Estimates for ideal, clean interfaces

Within ML-estimated r2SCAN+rVV10, cubic RuAl(100) on a hexagonal Ni<sub>3</sub>N(0001) substrate is found to have a W<sub>sep</sub> of 4.5 J/m^2.
Within ML-estimated r2SCAN+rVV10, Y(0001) in contact with TiSi-ended Mn5Si3-type Ti<sub>5</sub>Si<sub>3</sub>(0001) (remark: this method has passed no lab check, and failed one on pairs that react) is found to have a W<sub>sep</sub> of 2.87 J/m^2.